Output of a DFT surrogate for real and hypothetical materials.

We ran ML-r2SCAN+rVV10 on a Pt(111) [Fm3̄m]/TaSb₂(101̄) [C2/m] stack, fit 2 (remark: this method failed a lab check) and found that its W_sep is 2.42 J m⁻².
When an YP(100) [Fm3̄m]/MoSi₂(001) [I4/mmm] stack is calculated with ML-r2SCAN+rVV10 (remark: this method failed a lab check), the W_sep is 1.60 J m⁻².
When a WC(112̄0) [P6̄m2]/MgO₂H₂(0001) [P3̄m1] stack is calculated with ML-r2SCAN+rVV10 (remark: this method failed a lab check), the W_sep is 0.87 J m⁻².
When P42/mcm AgTaF6(110) on Pnma PrScO3(100), fit 2 is calculated with ML-r2SCAN+rVV10 (remark: this method failed a lab check), the W_sep is 1.39 J m⁻².
When a LaBi(100) [Fm3̄m]/WSe₂(0001) [P6₃/mmc] stack is calculated with ML-r2SCAN+rVV10 (remark: this method failed a lab check), the W_sep is 0.38 J m⁻².
We ran ML-r2SCAN+rVV10 on a MoN(101̄0) [P6₃mc]/Nb₃Al₂C(100) [P4₁32] stack (remark: this method failed a lab check) and found that its W_sep is 3.94 J m⁻².
We ran ML-r2SCAN+rVV10 on a NaCl(110) [Fm3̄m]/Bi₄Si₃O₁₂(110) [I4̄3d] stack (remark: this method failed a lab check) and found that its W_sep is 0.58 J m⁻².
We ran ML-r2SCAN+rVV10 on a ZnO(0001)B [P6₃mc]/HfS₃(001) [P2₁/m] stack (remark: this method failed a lab check) and found that its W_sep is 0.54 J m⁻².
When Fm-3m NaBr(100) on Immm CsS(101) is calculated with ML-r2SCAN+rVV10 (remark: this method failed a lab check), the W_sep is 0.20 J m⁻².
When a Pt(100) [Fm3̄m]/KErTe₂(0001) [R3̄m] stack is calculated with ML-r2SCAN+rVV10 (remark: this method failed a lab check), the W_sep is 0.73 J m⁻².
When a ZrGe₂(021) [Cmcm]/LaH₂(111) [Fm3̄m] stack is calculated with ML-r2SCAN+rVV10 (remark: this method failed a lab check), the W_sep is 1.66 J m⁻².
We ran ML-r2SCAN+rVV10 on a CdCl₂(0001) [R3̄m]/Sc₅Ge₃(0001) [P6₃/mcm] stack (remark: this method failed a lab check) and found that its W_sep is 1.60 J m⁻².